ML-r2SCAN meta-GGA predicts that SnIrO4 (Cmmm) has a formation energy of -1.3 eV/atom.

ML-r2SCAN meta-GGA predicts that NaHgIn (Pnma) has a formation energy of -0.2 eV/atom.